A machine-learned model estimated all of the following values to approximate the stated functional; they are not calculations or measurements. Some random noise has been added.

At the ML-predicted r2SCAN level, the interfacial segregation energy (energy at the preferred interface site, taking the semiconductor interior as zero) for an interstitial vanadium atom at the ZrPt3 (relaxed from COD 1522858)/Si(111) interface (remark: an idealized interface) is -2.0 eV.
Q: What is the ML-predicted HSE06 binding energy E_b (positive if bound) for neutral pair from neutral constituents for Sc on Si's site next to Zr on Si's site in diamond cubic Si (Fd-3m)? A: 2.6 eV.
If you need the interface segregation energy for an interstitial S atom at the interface between W and SiGe(001) (remark: an idealized interface), ML-predicted r2SCAN gives -1.31 eV.
Method: ML-predicted r2SCAN; property: segregation energy (energy change on moving the dopant from inside the semiconductor to its most stable interface site); structure: an interface between HfRu (relaxed from COD 1538250) and Si(110) containing one Ti atom in an interstitial position (remark: an idealized interface); value: -2.4 eV.
For the W(110)-on-orthorhombic perovskite-type CaZrO3(001) interface carrying 9.8 atoms/nm² of Cr (remark: not checked against measurements), the ML-predicted r2SCAN relaxed work of separation (impurity left on the energetically preferred surface) is about 1.6 J m⁻².
Within ML-predicted r2SCAN, the interface segregation energy for an interstitial Cu atom in the interfacial region of NbB/Si(111) (remark: an idealized interface) comes to -1.7 eV.
Applied to the Cd_Si–Ni_i complex in elemental silicon (Si), ML-predicted HSE06 gives the binding energy (positive if they attract) (between neutral defects) as about 1.30 eV.
With ML-predicted r2SCAN, the interfacial work of separation for Pd(001) bonded to rutile-type RuO2(100) with 4.8e14 atoms/cm² of Cl in between (remark: not checked against measurements) is 0.2 J m⁻².
ML-predicted HSE06 predicts the E$_{bind}$ for neutral defects (> 0 is attractive) for Sc$_{\mathrm{i}}$-O$_{\mathrm{i}}$ in rhombohedral perovskite lanthanum aluminium oxide to be 5.2 eV.
Modelling a substitutional Te atom sitting between the Ta5Si3 film and the SiGe(001) surface (remark: an idealized interface) with ML-predicted r2SCAN, one finds that the segregation energy (minimum dopant energy over interface sites minus its energy within the semiconductor) is about -2.21 eV.
